Surrogate-model predictions

Compound; Space group; System; Functional; Pair binding energy (C_Si(0) + Pd_C(-1) → C_Si–Pd_C(-1)) [eV]
4H-SiC; P63mc; C substituting for Si paired with substitutional Pd on the C sublattice; ML-estimated HSE06; 2.15